Neural-network predictions for real and hypothetical materials:

ML-DD-r²SCANH with spin-orbit coupling gives Sr2MnAlS5 (space group P-1) a predicted bandgap energy of 1.88 eV.

ML-r²SCAN+rVV10 gives Sr(111) on OsB2(110) (ruthenium diboride structure) (remark: this method failed a lab check) a work of interfacial separation per unit area of 2.57 J/m2.

ML-r²SCAN gives an amorphous SiO₂/HfO₂ gate stack with 3.6×10¹⁴ cations/cm² in its SrO_x dipole layer (remark: a learned potential made the glass; this method failed a lab check; the HfO2 is largely crystalline) a threshold voltage shift ΔV_th of -1.148 V.

ML-HSE06 + SOC predicts that the ZnSe–In₀.₂₅Al₀.₇₅As₀.₁₈₇₅Sb₀.₈₁₂₅ heterointerface, pseudomorphic on GaSb(001) (remark: this method failed a lab check) has a hole barrier from ZnSe into In₀.₂₅Al₀.₇₅As₀.₁₈₇₅Sb₀.₈₁₂₅ of -0.88 eV.